# A fitted model's guesses for materials that may not exist (not first-principles results)

At the ML-r2SCAN+rVV10 level, monoclinic Cs2Cu2MgI3Br3 (space group P2_1/m) shows a hole eff. mass of 3.5 m₀.
According to ML-r2SCAN+rVV10 with HSE06 band edges, a Pb(110) contact on MgO(100) (remark: this method failed a lab check) has an n-SBH of 3.66 eV.